Learned estimates of DFT results for known or invented materials

[ML-DFT (r2SCAN)] amorphous zirconia with a CrHf overlayer (remark: a learned potential made the glass; this method failed a lab check): eWF = 3.72 eV
[ML-DFT (r2SCAN)] amorphous alumina with a MnW overlayer, with 2 interfacial O atoms per nm² (remark: a learned potential made the glass; this method failed a lab check): eWF = 4.30 eV
[ML-DFT (r2SCAN)] amorphous zirconia with a scandium monosilicide overlayer (remark: a learned potential made the glass; this method failed a lab check): eWF = 3.67 eV
[ML-DFT (r2SCAN)] amorphous hafnium oxide with a largely disordered HfPt overlayer (remark: a learned potential made the glass; this method failed a lab check): eWF = 3.62 eV
[ML-DFT (r2SCAN)] amorphous alumina with a HfPb overlayer (remark: a learned potential made the glass; this method failed a lab check): eWF = 4.09 eV
[ML-DFT (r2SCAN)] amorphous alumina with a crystalline Mo3Ti overlayer, with 7 interfacial O atoms per nm² (remark: a learned potential made the glass; this method failed a lab check): eWF = 4.66 eV
[ML-DFT (r2SCAN)] amorphous silica with a crystalline tungsten carbide overlayer (remark: a learned potential made the glass; this method failed a lab check): eWF = 4.24 eV
[ML-DFT (r2SCAN)] amorphous hafnium oxide with an Y3Ta overlayer (remark: a learned potential made the glass; this method failed a lab check): eWF = 3.29 eV